Estimated by a model fitted to DFT

Compound & Symmetry & System & Functional & Migration barrier [eV] \\
\hline
hafnium oxide HfO2 & Pca21 & interstitial vanadium diffusion, polar orthorhombic, q = +3 & ML-DFT (r2SCAN) & 2.55 \\